These calculated values have been blurred a little, so none is exact.

For an Ag₂GeO₃(001) [P2₁2₁2₁]/TiS₃(101̄) [P2₁/m] heterostructure, we find the approximate r2SCAN+rVV10 with HSE06 band edges conduction band discontinuity ΔEc (positive if higher in Ag₂GeO₃) to be about -0.42 eV.
In the case of the hydrogen–carbon complex (Hᵢ–C_O) in alpha-Al₂O₃, the association energy (> 0 is attractive) for neutral pair from neutral constituents from approximate DFT-HSE06 is about 5.20 eV.
The approximate DFT-r2SCAN prediction for the per-defect segregation energy of the Cu Σ3(111) grain boundary (structure 2, 6-fold supercell) with C at interstitial site 1 is -0.74 eV.
The predicted vacancy formation energy (Evf) for tungsten-vacancy-assisted migration of tungsten-site aluminum in W, using approximate DFT-r2SCAN, is about 3.56 eV.
Checked the approximate DFT-r2SCAN lowest energy found relative to the nearest-neighbour configuration for defects 4.56 Å apart in charge state +2 for the aluminum–aluminum complex (Al_Zn–Al_Zn) in ZnO and got -0.30 eV.
Density functional theory with approximate r2SCAN+rVV10 puts the rigid work of separation for MoSi₂N₄ monolayer/Ag(110) at about 0.0 J/m2.
For gold diffusing interstitially in hexagonal BN (P6₃/mmc, No. 194, singly negative), the energy barrier for migration within the (0 0 1) plane at the approximate DFT-r2SCAN level of theory is 0.4 eV.
Approximate DFT-r2SCAN | Tl solute in Pd at 400 K | Gibbs free energy of grain boundary segregation | -0.24 eV
Note that the approximate dielectric-dependent hybrid with spin–orbit coupling conduction band discontinuity ΔEc (positive if higher in CaHfO₃) for the interface of LaIn₀.₇₅Al₀.₂₅O₃ with CaHfO₃ on a (001) CaHfO₃ substrate (remark: this method failed a lab check: barrier for electrons) is 0.87 eV.
The approximate DFT-r2SCAN data give the Em (3D) for vanadium diffusing interstitially in GaP (doubly positive, unpaired electrons: 3) as 1.54 eV.
When the nitrogen–carbon complex (Nᵢ–Cᵢ) in 4H-SiC (remark: N_i can rearrange into a lower defect) is treated with approximate DFT-HSE06, the association energy (> 0 is attractive) for neutral pair from neutral constituents is 3.36 eV.
The approximate r2SCAN with HSE06 band edges value of the p-type barrier height for the Pd₃Sn/InP(001) contact (remark: this method failed its lab check) is 1.3 eV.
